Estimates, from a fitted model

Columns: ML-estimated average volume per atom [Å³]; ML-estimated isotropic shear modulus [GPa]
Ho3Cu4In4 | 19.91 43
CeGa8SiPd4 | 16.64 46
La2Pb4S7 | 25.6 30
Cd2SnSe4 | 28.2 15
SnH6Ga2O6N4 | 10.08 23
Ca3V2Pb6O16 | 15.90 28
ScZnCu2 | 14.67 40
MnSmAsF | 18.03 38
NaSr2Cu3Se5 | 22.4 20
Sr2LaSbO6 | 14.91 59
P3H11B4O9 | 10.05 12
Ni0.86Hg0.14Se | 17.22 30
Na0.3TaSe1.6Te0.4 | 22.9 26
GaCoPO4F | 11.34 52
LiNdO2 | 12.90 54
ErSn0.69Ge1.31 (Cmcm) | 22.0 43